Machine-learning estimates for known or invented materials.

| Compound | Symmetry | Case | Method | Remark | Acceptor ionization energy (-1/0) [eV] |
|---|---|---|---|---|---|
| S5 Sc4 Se1 | C2/m, no. 12 | Sn replacing Se | ML-r2SCAN with HSE06 band edges | further charges may be stable | 1.0 |
| SiSeS | P21/c | B on Si's site | ML-r2SCAN+rVV10 with HSE06 band edges | further charges may be stable | 1.2 |
| S2 Sc1 Se1 Sm1 | Pna21, no. 33 | N replacing S | ML-r2SCAN+rVV10 with HSE06 band edges | further charges may be stable; 4f levels left out | 0.2 |
| P1 S8 Sb1 Tl10 | Pmm2, no. 25 | Tl vacancy | ML-HSE06 hybrid DFT | further charges may be stable | 0.1 |
| AgAlTeSe | Cc | Ag vacancy | ML-r2SCAN+rVV10 with HSE06 band edges | further charges may be stable | 0.1 |
| Cd2 Ge1 P4 Si1 | I-4, no. 82 | Tm replacing Cd | ML-r2SCAN with HSE06 band edges | further charges may be stable; 4f levels left out | 2.0 |
| Mg2SnSiP4 | I-4 | Li on Mg's site | ML-r2SCAN with HSE06 band edges | further charges may be stable | 0.3 |
| Na2 Pd3 Se4 | Fddd, no. 70 | Na on the Pd site | ML-HSE06 hybrid DFT | further charges may be stable | 0.3 |
| Al2 Cu2 S1 Se3 | C2, no. 5 | Ni replacing Cu | ML-DD-RSH-CAM | further charges may be stable | 3.2 |
| InSiTe | R-3m | N on Te's site | ML-HSE06 hybrid DFT | further charges may be stable | 0.0 |
| Mg3 Se1 Te2 | Cc, no. 9 | N replacing Se | ML-r2SCAN+rVV10 with HSE06 band edges | further charges may be stable | 0.5 |
| LiCu3ZrSe4 | P-43m | N on Cu's site | ML-r2SCAN with HSE06 band edges | further charges may be stable | 1.5 |
| As1 Be1 P1 Si1 | I212121, no. 24 | Ge replacing As | ML-DD-RSH-CAM | further charges may be stable | 0.5 |
| Al3 O6 Ti1 | R32, no. 155 | Mn replacing Al | ML-r2SCAN with HSE06 band edges | further charges may be stable | 1.9 |
| BeCN2 | I-42d | Si on N's site | ML-HSE06 hybrid DFT | further charges may be stable | 3.7 |
| In2 S3 Se1 Y2 | P3m1, no. 156 | N replacing Se | ML-r2SCAN with HSE06 band edges | further charges may be stable | 0.0 |
| P1 Ru1 S1 | P21/c, no. 14 | H interstitial | ML-HSE06 hybrid DFT | further charges may be stable | 1.1 |
| ZnGa2S4 | I-4 | Li on Zn's site | ML-DD-RSH-CAM | further charges may be stable | 0.8 |
| Be1 Se4 Zn3 | I-42m, no. 121 | Al replacing Zn | ML-r2SCAN with HSE06 band edges | further charges may be stable | 3.0 |
| B1 K1 O2 | P21/c, no. 14 | Mo replacing O | ML-DD-RSH-CAM | further charges may be stable | 6.7 |
| B6 Ba6 O18 Sr1 Zr1 | R-3, no. 148 | K replacing Ba | ML-r2SCAN with HSE06 band edges | further charges may be stable | 1.5 |
| Sn2O3F2 | P-1 | interstitial O | ML-DD-RSH-CAM | further charges may be stable | 4.2 |
| Cd1 Cu2 Ge1 S4 | Pmn21, no. 31 | Li replacing Cd | ML-HSE06 hybrid DFT | further charges may be stable | 0.1 |
| Be5O3Se2 | I-4m2 | Li on Be's site | ML-DD-RSH-CAM | further charges may be stable | 0.5 |
| Cr2 Hg3 Se4 Te12 Zn10 | P32, no. 145 | Co replacing Zn | ML-r2SCAN with HSE06 band edges | further charges may be stable | 0.8 |
| Mo1 S1 Se1 | P-3m1, no. 164 | Ti replacing Mo | ML-r2SCAN+rVV10 with HSE06 band edges | further charges may be stable | 0.2 |
| Ge1 Mg1 N2 | I-42d, no. 122 | N on the Ge site | ML-r2SCAN with HSE06 band edges | further charges may be stable | 3.0 |
| Ag1 Nb3 O8 | Ibam, no. 72 | Co replacing Nb | ML-r2SCAN with HSE06 band edges | further charges may be stable | 0.7 |
| Bi2 O9 Sr1 Ta2 | Cmc21, no. 36 | Ti replacing Ta | ML-HSE06 hybrid DFT | further charges may be stable | 0.7 |
| B6 Hf1 O18 Sr7 | R-3, no. 148 | N replacing O | ML-HSE06 hybrid DFT | further charges may be stable | 2.3 |
| As2 Ca2 Sr1 | Cmc21, no. 36 | Li replacing Sr | ML-HSE06 hybrid DFT | further charges may be stable | 0.1 |
| Al7 Ga5 O16 | R3m, no. 160 | Fe replacing Al | ML-r2SCAN with HSE06 band edges | further charges may be stable | 2.1 |